# Values estimated by a neural network for real and hypothetical materials (not first-principles results)

- CaPt2Sb3 [Pmm2]: ML-DFT-r2SCAN ħω_p (intraband, unscreened) 3.85 eV
- Ca2Ir2Si2B [C2/m]: ML-DFT-r2SCAN ħω_p (intraband, unscreened) 3.21 eV
- K2Au3Si4O8 [P6/mmm]: ML-DFT-r2SCAN ħω_p (intraband, unscreened) 2.72 eV
- Ti2NbRh5 [Pbam]: ML-DFT-r2SCAN ħω_p (intraband, unscreened) 2.89 eV
- Ir4GaAl3 [P4/mmm]: ML-DFT-r2SCAN ħω_p (intraband, unscreened) 4.30 eV
- Fe3C (iron carbide) [C2221]: ML-DFT-r2SCAN ħω_p (intraband, unscreened) 3.21 eV
- YCaAu2 [Amm2]: ML-DFT-r2SCAN ħω_p (intraband, unscreened) 4.22 eV
- Zn8In2SnGe [P-3m1]: ML-DFT-r2SCAN ħω_p (intraband, unscreened) 7.41 eV
- Hf4IrAs [P4/mcc]: ML-DFT-r2SCAN ħω_p (intraband, unscreened) 2.86 eV
- InGa4Sn [C2/m]: ML-DFT-r2SCAN ħω_p (intraband, unscreened) 6.08 eV
- Zr3ScNi2Sb3 [P-62m]: ML-DFT-r2SCAN ħω_p (intraband, unscreened) 2.34 eV
- Sc5Ti12Mn2SbTe9 [Pm]: ML-r2SCAN+rVV10 ħω_p (intraband, unscreened) 1.64 eV
- Al8Sn2Bi [C2/m]: ML-DFT-r2SCAN ħω_p (intraband, unscreened) 7.42 eV
- Ba4NdGaTe5 [Cmcm]: ML-r2SCAN+rVV10 ħω_p (intraband, unscreened) 1.44 eV
- Mg4Zr2Nb2PdRh4 [R-3m]: ML-DFT-r2SCAN ħω_p (intraband, unscreened) 2.94 eV
- MgZn2Ga [P4/mmm]: ML-DFT-r2SCAN ħω_p (intraband, unscreened) 9.66 eV